Neural-network predictions for materials that may not exist (not calculations)

We ran ML-r²SCAN on Zr4SeO3 (space group No. 65) and found that its imaginary part of the interband dielectric function at 5 eV is 4.13.
We ran ML-r²SCAN on Li2ZnV (space group No. 123) and found that its real relative permittivity (n² − k²) at 633 nm is 0.6.
When LaBi(AsO4)2 (space group P42/nmc) is calculated with ML-r²SCAN, the me* (∥ ab) is 0.69 m_0.
We ran ML-r²SCAN on Ni3ZnCa6Sr3 (space group No. 64) and found that its hyperbolic window width is 0.000 eV.